Rough figures, taken from calculations and perturbed at random.

With approximate HSE06, the binding energy (neutral pair from neutral constituents, positive means attraction) for the B_Si–Ge_Si center in β-silicon nitride (P6₃/m) is about 0.35 eV.
The approximate HSE06 binding energy (neutral pair from neutral constituents, positive means attraction) for Be substituting for Si paired with vanadium substituting for Si in 4H-silicon carbide (P6₃mc) is about 1.32 eV.
Approximate HSE06 predicts the binding energy (neutral pair from neutral constituents, positive means attraction) for the Mn_Ga–O_N center in wurtzite gallium nitride to be 2.73 eV.
Question: For the C_Si–Si_C center in 4H-silicon carbide (P6₃mc), what is the binding energy (neutral pair from neutral constituents, positive means attraction) in approximate HSE06? Answer: about 2.36 eV.
For the Al_Zn–Ga_Zn center in InGaZnO₄ (IGZO) (P2/m, chemically ordered alloy), we find the approximate HSE06 binding energy (neutral pair from neutral constituents, positive means attraction) to be 0.2 eV.
In this work, the binding energy (neutral pair from neutral constituents, positive means attraction) for the C_Si–S_O center in α-quartz silica (remark: C_Si–S_O can rearrange into a lower defect) at the approximate HSE06 level is 1.13 eV.
The approximate HSE06 binding energy (neutral pair from neutral constituents, positive means attraction) for the B_Si–B_Si center in β-silicon nitride (P6₃/m) (remark: the host may rearrange around B_Si–B_Si(0)) is about 1.00 eV.
Using approximate HSE06, we find that the binding energy (neutral pair from neutral constituents, positive means attraction) for the Ca_Ga–Ti_Ga center in monoclinic gallium(III) oxide is about 3.4 eV.
We report the approximate HSE06 binding energy (neutral pair from neutral constituents, positive means attraction) for Cl on O's site next to Mg on Zr's site in monoclinic ZrO2 (P21/c) as 4.67 eV.
Applied to the B_Si–N_Si center in diamond cubic silicon (Fd3̄m), approximate HSE06 gives the binding energy (neutral pair from neutral constituents, positive means attraction) as 0.86 eV.
The binding energy (neutral pair from neutral constituents, positive means attraction) obtained with approximate HSE06 for Al on B's site next to Al on B's site in h-BN (P63/mmc) (remark: Al_B–Al_B(0) has rearranged away from the named sites) is 0.45 eV.
Question: For the Li_Zn–N_O center in wurtzite zinc oxide (remark: a level of Li_Zn(0) may be missing; Li_Zn probably holds its hole too weakly here), what is the binding energy (neutral pair from neutral constituents, positive means attraction) in approximate HSE06? Answer: 1.2 eV.
Checked the approximate HSE06 binding energy (neutral pair from neutral constituents, positive means attraction) for the In_Ga–Zn_Ga center in wurtzite gallium nitride and got about -0.10 eV.
When the Ga_Hf–W_Hf center in HfZrO₄ (HZO) (Pc, chemically ordered alloy) (remark: a level of Ga_Hf–W_Hf may be missing) is treated with approximate HSE06, the binding energy (neutral pair from neutral constituents, positive means attraction) is about 2.97 eV.
We consider the Al_Y–V_Y center in cubic yttria (Ia3̄) (remark: the host may rearrange around Al_Y–v_Y(0)), for which the approximate HSE06 binding energy (neutral pair from neutral constituents, positive means attraction) is about 1.3 eV.
